Throughout this document, values are a machine-learned model's estimates of what the named functional would produce, not calculations or measurements. Some random noise has been added.

For the 1NN complex of interstitial Zr with the Sc interstitial in SiGe, ordered as zinc blende (the real alloy is random), the ML-predicted HSE06 neutral complex binding energy is 1.3 eV.
ML-predicted HSE06 puts the capture energy (drop in energy on adding one neutral interstitial to the neutral cluster) for silicon containing a single Pt interstitial attached to a vacancy with four C on neighbouring lattice sites at about 1.2 eV.
In this work, the stepwise interstitial binding energy for a vacancy decorated with two As on adjacent substitutional sites in silicon after capturing a single Zr interstitial (remark: all defects neutral) at the ML-predicted HSE06 level is about 2.86 eV.
ML-predicted HSE06 puts the interstitial binding energy (relative to the existing neutral cluster and a distant neutral interstitial, positive if bound) for the vacancy-dopant cluster Be3V in silicon after capturing an extra Na atom between lattice sites at about 3.6 eV.
Going by ML-predicted HSE06, the total binding energy (energy released on assembling the neutral cluster from isolated neutral defects) for the vacancy-dopant cluster Ga3BeV in silicon should be 5.4 eV.
At the ML-predicted HSE06 level, the neutral complex binding energy for the first-neighbour pair formed by an extra Ag atom between lattice sites and the Zr interstitial in germanium is 1.2 eV.
The predicted defect-defect binding energy for a defect pair in SiGe with Ru on the Si sublattice next to Nb substituting for Si (remark: all defects neutral), using ML-predicted HSE06, is 1.0 eV.
Note on the Pt interstitial and S occupying one Si site on neighbouring sites in SiGe, ordered as zinc blende (the real alloy is random): binding energy (drop in energy from two distant neutral defects to one neutral pair) with ML-predicted HSE06 is 1.4 eV.
ML-predicted HSE06 predicts the total binding energy for a single Se3AsV defect in germanium (remark: all defects neutral) to be about 8.0 eV.
Note on a single O atom replacing Si next to the Na_Si substitutional defect in Si (Fd-3m) (remark: all defects neutral): defect-defect binding energy with ML-predicted HSE06 is 3.2 eV.
System: a vacancy whose nearest neighbours include one Sn and three B in Si (Fd-3m); functional: ML-predicted HSE06; total complex binding energy (summed formation energies of the neutral constituents minus that of the neutral cluster): 2.85 eV.
